Estimates for ideal, clean interfaces

Calculations on TiSi2(001) [Cmcm] on MoGe2(101) [Pnma] with estimated r2SCAN+rVV10 yield a W_sep of 2.54 J m⁻².
With estimated r2SCAN+rVV10, we obtain for Cr3Si(100) [Pm-3n] on K2S(111) [Fm-3m] (remark: this method failed a lab check: work of separation) a W_sep of 0.88 J m⁻².
Calculations on TaB2(0001) [P6/mmm] on CuAl2(211) [I4/mcm] with estimated r2SCAN+rVV10 yield a W_sep of 4.15 J m⁻².
Calculations on NiAl(110) on B-terminated W2B(001) with estimated r2SCAN+rVV10 (remark: this method has passed no lab check, and failed one on pairs that react) yield a W_sep of 3.57 J m⁻².
Calculations on LaCu2(10-11) [P6/mmm] on FeAs2(010) [Pnnm] with estimated r2SCAN+rVV10 (remark: this method failed a lab check: work of separation) yield a W_sep of 2.28 J m⁻².
Calculations on NbPd3(001) [I4/mmm] on Zr2InN(0001) [P63/mmc] with estimated r2SCAN+rVV10 yield a W_sep of 4.79 J m⁻².
With estimated r2SCAN+rVV10, we obtain for Hf5Ge3(0001) [P63/mcm] on Li3Sb(111) [Fm-3m] (remark: this method failed a lab check: work of separation) a W_sep of 1.61 J m⁻².
Calculations on ZnO2H2(001) [P212121] on CsPbF3(110) [Pm-3m] with estimated r2SCAN+rVV10 yield a W_sep of 0.59 J m⁻².
With estimated r2SCAN+rVV10, we obtain for F-43m AlSb(100) on F-43m InP(110) a W_sep of 1.39 J m⁻².
Calculations on Fe3O4(111) [Fd-3m] on Tl2PtCl6(111) [Fm-3m] with estimated r2SCAN+rVV10 (remark: this method failed a lab check: work of separation) yield a W_sep of 1.24 J m⁻².
With estimated r2SCAN+rVV10, we obtain for Cu3Au(111) on Si2N2O(010) (sinoite structure) (remark: this method failed its lab check) a W_sep of 1.59 J m⁻².
With estimated r2SCAN+rVV10, we obtain for W(110) [Pm-3n] on Cs(110) [Im-3m] a W_sep of 0.98 J m⁻².
Calculations on YbPd(110) [Pm-3m] on ZnS(110) [F-43m] with estimated r2SCAN+rVV10 (remark: this method failed a lab check: work of separation) yield a W_sep of 1.37 J m⁻².
With estimated r2SCAN+rVV10, we obtain for Ti2AlN(0001) [P63/mmc] on Pt(100) [Fm-3m] a W_sep of 6.58 J m⁻².
Calculations on Co(100) [Fm-3m] on TiSi2(001) [Cmcm] with estimated r2SCAN+rVV10 yield a W_sep of 4.17 J m⁻².
Calculations on Al(110) [Fm-3m] on Ni3S2(10-11) [R32] with estimated r2SCAN+rVV10 yield a W_sep of 1.84 J m⁻².
With estimated r2SCAN+rVV10, we obtain for NbN(10-10) [P-6m2] on PdGe(111) [Pnma] a W_sep of 1.45 J m⁻².
Calculations on Fd-3m LaNi2(110) on R-3c Ga2O3(01-12) with estimated r2SCAN+rVV10 (remark: this method failed a lab check: work of separation) yield a W_sep of 2.47 J m⁻².
Calculations on AlGaAs2(001) [P-4m2] [zincblende (100)] on Xe(100) [Fm-3m] with estimated r2SCAN+rVV10 yield a W_sep of 0.17 J m⁻².
Calculations on Mo2N(001) [I41/amd] on MgF2(100) [P42/mnm] with estimated r2SCAN+rVV10 (remark: this method failed a lab check: work of separation) yield a W_sep of 0.94 J m⁻².
With estimated r2SCAN+rVV10, we obtain for Pnma Cr3C(011) on P-43m Cu3NbS4(100) (remark: this method failed a lab check: work of separation) a W_sep of 2.56 J m⁻².
Calculations on V3Sn(100) [Pm-3n] on PbSe(100) [Fm-3m] with estimated r2SCAN+rVV10 (remark: this method failed a lab check: work of separation) yield a W_sep of 1.71 J m⁻².
With estimated r2SCAN+rVV10, we obtain for BaBr2(100) [Pnma] on CdTe(110) [F-43m] a W_sep of 0.37 J m⁻².
Calculations on Fm-3m Cu(110) on Fm-3m HfB12(100) with estimated r2SCAN+rVV10 yield a W_sep of 3.34 J m⁻².